Values estimated by a neural network for possibly hypothetical materials

compound & symmetry & case & theory & remark & result \\
\hline
Pm-3m NiAl(110) on P3121 Te(10-10) & - & - & ML-r²SCAN+rVV10 with HSE06 band edges & this method failed a lab check & electron Schottky barrier 0.28 eV \\
Os$_3$Cu (11-22) & P6$_3$/mmc, #194 & - & ML-r2SCAN & - & work function 5.05 eV \\
amorphous Si$_{40}$Te$_{22}$Se$_{38}$ & - & - & ML-r²SCAN+D3 & a learned potential made the glass & ΔE$_{form}$ -0.21 eV per atom \\
orthorhombic perovskite yttrium scandate & - & point defect Mg$_{Y}$ & ML-r²SCAN with HSE06 band edges & further charges may be stable & (-1/0) acceptor level above the valence band 0.84 eV \\
a-Si$_{0.61}$W$_{0.22}$Ta$_{0.17}$O$_{2.31}$ & - & - & ML-r²SCAN with HSE06's shift & a learned potential made the glass; this method failed a lab check & predicted Tauc bandgap E$_g$ 4.52 eV \\
NiMo$_2$O$_7$ & Pnna, #52 & - & ML-r²SCAN+U & - & hole effective mass 4.3 m_e \\
Fm-3m MgS(100) on I4/mmm Ba4Sb2O(101) & - & - & ML-r²SCAN+rVV10 with HSE06 band edges & - & VBO (MgS relative to Ba$_4$Sb$_2$O) -2.24 eV \\
P42/mbc SeO2(100) on F-43m BN(110) & - & - & ML-r²SCAN+rVV10 & this method failed a lab check & ideal work of separation (W$_{sep}$) 0.52 J/m2 \\
Hg0.25Zn0.75Te/Cd0.5Mg0.5Te on CdTe(001) & - & - & ML-HSE06 with spin–orbit coupling & this method failed a lab check & CBO (Cd$_{0.5}$Mg$_{0.5}$Te relative to Hg$_{0.25}$Zn$_{0.75}$Te) 0.54 eV \\
ReO3 on 6H-SiC(000-1) & - & - & ML-r²SCAN with HSE06 band edges & this method failed a lab check & electron Schottky barrier 1.89 eV \\
Bi3Mg2Sb3O14 & R-3m & - & ML-r2SCAN & - & predicted energy gap 3.19 eV \\
AlGeSe & P63mc & - & ML-r2SCAN & - & ion-clamped dielectric constant 7.67 \\
Gd$_4$MgCr$_3$O$_{12}$ & P-1, #2 & - & ML-HSE06 & - & ion-clamped dielectric constant 4.90 \\
Al2O3 & R-3c & Mg on Al's site & ML-HSE06 & further charges may be stable & (-1/0) acceptor level above the valence band 0.69 eV \\
WC on BeTe(001) & - & - & ML-r2SCAN & - & interfacial energy γ 2.83 J/m2 \\
a-SiO$_2$/(Be,Mg)O$_x$/a-HfO$_2$ (interlayer with Be:Mg = 50:50 and 10.9×10¹⁴ cations cm⁻²) & - & - & ML-r2SCAN & a learned potential made the glass; this method failed a lab check; the HfO2 is largely crystalline & threshold-voltage change (ΔV$_{TH}$) -0.148 V \\
MoCrP$_4$ & Cm, #8 & - & ML-r2SCAN & - & K$_0$ 165 GPa \\
KYF$_4$ (potassium yttrium tetrafluoride) & Pnma, #62 & calculated at 300 K & ML-r2SCAN & - & lattice thermal conductivity κ$_{pure}$ of isotopically pure material 2.69 W/m·K \\
Ca$_6$In$_8$SbO$_{13}$ & Pm-3m, #221 & - & ML-r2SCAN & - & plasma frequency 2.15 eV \\
Ca$_3$In$_4$Ga$_2$Se$_3$S$_9$ & Cm, #8 & - & ML-r²SCAN+rVV10 & - & hole effective mass 1.63 m_e \\
AuAsSe & Pnma, #62 & - & ML-r²SCAN+rVV10 & - & shear modulus μ 14.8 GPa \\
hexagonal CdS(11-20)/cubic CaSe(100) & - & - & ML-r²SCAN+rVV10 with HSE06 band edges & - & VBO (CdS relative to CaSe) -0.48 eV \\
Sc$_2$ZrO$_5$ & Cmcm, #63 & - & ML-r²SCAN+U & - & K$_0$ 168 GPa \\
KTa$_{0.25}$Sb$_{0.75}$O$_3$/CaZrO$_3$ interface on a (001) NdGaO$_3$ substrate & - & - & an ML model of a dielectric-dependent hybrid with spin–orbit coupling & this method failed a lab check & CBO (CaZrO$_3$ relative to KTa$_{0.25}$Sb$_{0.75}$O$_3$) 3.03 eV \\
Ca$_{10}$SnGe$_3$Bi$_4$As$_6$ & P-1, #2 & - & ML-r2SCAN & - & predicted energy gap 0.27 eV \\
Fm-3m SrCl2(110) on C2/m MnPS3(001) & - & - & ML-r²SCAN+rVV10 with HSE06 band edges & - & VBO (SrCl$_2$ relative to MnPS$_3$) -0.46 eV \\
In0.8125Ga0.1875As/AlAs0.125Sb0.875 on GaSb(001) & - & - & ML-HSE06 with spin–orbit coupling & this method failed a lab check & VBO (In$_{0.8125}$Ga$_{0.1875}$As relative to AlAs$_{0.125}$Sb$_{0.875}$) -0.06 eV \\
Ti$_2$MnBe$_7$In$_2$ & P4/mmm, #123 & - & ML-r2SCAN & - & predicted energy gap 0.00 eV \\
Sr$_2$Rh$_3$N$_2$ & C2/m, #12 & - & ML-r2SCAN & - & plasma frequency 3.61 eV \\
Y$_3$Au$_3$BiSb$_3$ (01-12) & R3c, #161 & from the bulk band edges & ML-HSE06 & - & ionization potential 4.38 eV \\
Al$_{0.75}$Ga$_{0.25}$As$_{0.5625}$Sb$_{0.4375}$/AlPSb (Sb fraction 0.75) interface on a (001) InP substrate & - & - & ML-HSE06 with spin–orbit coupling & this method failed a lab check & CBO (AlP$_{0.25}$Sb$_{0.75}$ relative to Al$_{0.75}$Ga$_{0.25}$As$_{0.5625}$Sb$_{0.4375}$) -0.13 eV \\
amorphous La$_{44}$As$_{12}$Se$_5$S$_{39}$ & - & - & ML-r²SCAN with HSE06's shift & a learned potential made the glass; this method failed a lab check & predicted Tauc bandgap E$_g$ 2.32 eV \\